Estimates for ideal, clean interfaces

BaSe3 (100) [P-42_1m] deposited on GaSb (110) [F-43m]; ML-r2SCAN+rVV10; work of separation W_sep 0.51 J m-2
MnPt (110) [P4/mmm] deposited on SrTiO3 (110) [Pm-3m]; ML-r2SCAN+rVV10 (remark: this method failed a lab check: work of separation); work of separation W_sep 1.37 J m-2
I-42d ZnSnP2(110) on Pnma Sb2Se3(100); ML-r2SCAN+rVV10; work of separation W_sep 0.39 J m-2